AgYSe₂ (space group R3̄m) by ML-HSE06 -> normal-incidence reflectance below the band gap 0.210
Ba4Zn4As6O23 (space group I-4m2) by ML-HSE06 -> normal-incidence reflectance below the band gap 0.0672
LiErS₂ (space group P1) by ML-r2SCAN -> normal-incidence reflectance below the band gap 0.157
FrKY2Be2F12 (space group P2221) by ML-HSE06 -> normal-incidence reflectance below the band gap 0.0316
NaYS₂ (space group R3̄m) by ML-r2SCAN and r2SCAN+rVV10 -> normal-incidence reflectance below the band gap 0.137
anticotunnite Cs₂Se by ML-r2SCAN and r2SCAN+rVV10 -> normal-incidence reflectance below the band gap 0.108
Ba₄N₂HI (space group R3̄m) by ML-r2SCAN -> normal-incidence reflectance below the band gap 0.169
double perovskite Sr₂YSbO₆ by ML-r2SCAN -> normal-incidence reflectance below the band gap 0.100
BaIF (space group P4/nmm) by ML-r2SCAN and r2SCAN+rVV10 -> normal-incidence reflectance below the band gap 0.091
Na₂PdO₂ (space group Immm) by ML-r2SCAN -> normal-incidence reflectance below the band gap 0.124
Mn(SO₄)Cl (space group C2/c) by ML-HSE06 -> normal-incidence reflectance below the band gap 0.089
ZnSiP2 (space group I-42d) by ML-r2SCAN -> normal-incidence reflectance below the band gap 0.260
Cd₅Te₄O (space group P1̄) by ML-r2SCAN and r2SCAN+rVV10 -> normal-incidence reflectance below the band gap 0.224
K₂Cd(SeO₃)₂ (space group R3̄m) by ML-HSE06 -> normal-incidence reflectance below the band gap 0.0673
Fr₃VO₄ (space group Imm2) by ML-HSE06 -> normal-incidence reflectance below the band gap 0.073
MnAl₂SeTe₃ (space group P1) by ML-HSE06 -> normal-incidence reflectance below the band gap 0.188